Task: estimate the ML-r2SCAN+rVV10 result for the CuPd(110)–LiAlO$_2$(100) interface (remark: this method failed a lab check).
Answer: ideal work of separation 0.7 J/m^2

Q: What does ML-r2SCAN+rVV10 give for the Co(0001)–LiCl(001) interface (remark: this method failed a lab check)?
A: The ideal work of separation is 0.4 J/m^2.

Task: estimate the ML-r2SCAN+rVV10 result for the Tl(0001)–MgF$_2$(110) interface (remark: this method failed a lab check).
Answer: ideal work of separation 0.4 J/m^2

Task: estimate the ML-r2SCAN+rVV10 result for In(101) on W-ended WC(0001) (tungsten carbide structure) (remark: this method failed a lab check).
Answer: ideal work of separation 2.9 J/m^2

Task: estimate the ML-r2SCAN+rVV10 result for the Ag(001)–LiNbO$_3$(11$\bar{2}$0) interface (remark: this method failed a lab check).
Answer: ideal work of separation 0.6 J/m^2

Task: estimate the ML-r2SCAN+rVV10 result for the Fe(110)–PdSi(011) interface (remark: this method failed a lab check).
Answer: ideal work of separation 3.5 J/m^2

Q: What does ML-r2SCAN+rVV10 give for Pt(111) on CaZrO3(001) (orthorhombic perovskite structure) (remark: this method failed a lab check)?
A: The ideal work of separation is 1.4 J/m^2.

Q: What does ML-r2SCAN+rVV10 give for the Cr(110)–C-terminated Ti$_3$AlC(111) interface (remark: this method failed a lab check)?
A: The ideal work of separation is 4.9 J/m^2.